{"formula": "Fe3As2P6O24Te", "sg": "P1", "xc": "ML-r2SCAN+U", "ΔE_f [eV/atom]": -2.04}
{"formula": "Zn(0001)/LiYF₄(101) interface", "xc": "ML-r2SCAN+rVV10 with HSE06 band edges", "Φ_Bn [eV]": 3.87}
{"formula": "PbHf0.75Sn0.25O3/LaScO3 on BaHf0.75Ti0.25O3(001)", "xc": "an ML model of a dielectric-dependent hybrid + spin-orbit coupling", "remark": "this method failed a lab check", "valence-band offset (PbHf₀.₇₅Sn₀.₂₅O₃ minus LaScO₃) [eV]": 0.64}
{"formula": "sodium magnesium manganese oxide (Na₃MgMn₂O₆)", "sg": "P1", "case": "Na vacancy migration, ion charge: 3, path: the easiest", "xc": "ML-HSE06 on a learned potential's paths", "E_m [eV]": 0.60}
{"formula": "titanium ruthenium oxide (Ti₂Ru₇O₁₇)", "sg": "I4₁md", "xc": "ML-HSE", "ΔE_f [eV/atom]": -1.53}
{"formula": "PbBi4Te7", "sg": "P-3m1", "xc": "ML-HSE", "predicted E_gap [eV]": 0.86}
{"formula": "RuIrSn", "sg": "F-43m", "xc": "ML-r²SCAN", "predicted E_gap [eV]": 0.00}
{"formula": "InGaP₂(001) [zincblende (100)]/Sm₂O₂S(01-11) interface", "xc": "ML-r2SCAN+rVV10 with HSE06 band edges", "remark": "4f levels left out", "valence-band offset (InGaP₂ minus Sm₂O₂S) [eV]": 1.72}